Surrogate-model predictions

With ML-estimated r2SCAN+rVV10, we obtain for Pm-3n Nb3Sn(100) on Fd-3m NdPt2(110) a work of separation W<sub>sep</sub> of 3.55 J m⁻².